Approximate values: calculated results with some random noise added.

For the trap level Et − Ev (-/2-) of Mg on Al's site next to Mg on Al's site in alpha-Al2O3 (R-3c), approximate HSE06 hybrid DFT yields 1.69 eV.
The approximate r2SCAN meta-GGA result for the trap level Et − Ev (0/-) of Mo incorporated on the W sublattice neighboring an interstitial H atom in 2H-tungsten(IV) sulfide is 1.18 eV.
We report the approximate r2SCAN meta-GGA ΔE (substituting for As in In₀.₅Al₀.₅As atomic layer 2, relative to the main interface site) for S in place of As at the interface of In0.5Al0.5As on In0.5Ga0.5As(001) (1.44×10¹⁴ per cm²) as about 0.1 eV.
Density functional theory with approximate HSE06 hybrid DFT puts the binding energy of the complex (positive if bound) for Se_S[0] + Ti_Mo[-] ⇌ (Se_S–Ti_Mo)[-] for Se incorporated on the S sublattice neighboring Ti incorporated on the Mo sublattice in 2H-molybdenum(IV) sulfide (P6₃/mmc) at 0.35 eV.
We report the approximate r2SCAN+rVV10 with HSE06 band edges valence band offset (Bi₂Te₂Se relative to MoSi₂N₄) for MoSi2N4 on Bi2Te2Se (remark: this method failed a lab check: barrier for holes) as 0.63 eV.
In the approximate r2SCAN meta-GGA description of Sc on Hf's site next to Y on Zr's site in HfZrO4 (Pc, an ordered alloy), the binding energy of the complex (positive if bound) for Sc_Hf[-] + Y_Zr[-] ⇌ (Sc_Hf–Y_Zr)[2-] is about 0.13 eV.
